Neural-network predictions for possibly hypothetical materials (not simulated directly)

| Crystal | Theory | Remark | Separation work [J/m2] |
|---|---|---|---|
| cubic zinc gallate (110) with an orthorhombic Bi₂GeO₅(100) overlayer | ML-r2SCAN+rVV10 | this method failed a lab check | 1.98 |